Within ML-r2SCAN+rVV10 with HSE06 band edges, orthorhombic ruthenium diphosphide (101) on a rhombohedral indium monoselenide (0001) substrate is found to have a VBO (film − the substrate) of 0.44 eV.